Estimates, from a fitted model

# ML-estimated elastic constant C11 [GPa]
MoC: 618
Im-3m Mo0.9Ta0.1: 460
OsN2O7: 34
SmSb12Ru4: 180
LiNi3Si6: 210
Pt0.71Re0.29: 500
CeOs4Al12: 240
Y0.98La0.02: 75
LaOs: 130
HoCr6Ge5Ga: 220
V0.89Cr0.11: 260
Co0.87Mn0.13Cr2O4: 270
Rh7Ge: 360
La1.74Ca1.26Te4: 69
GaSiPd: 180
KSbTe2: 44
GaB3: 330
ErVTe4: 76
Si0.64Ge0.36: 150
AlS: 130
Pm-3m Pb0.75Sr2.25MgNb2O9: 230
Li0.61Rb0.39F: 72
Pb3MgV2O9: 120
ScHf3: 140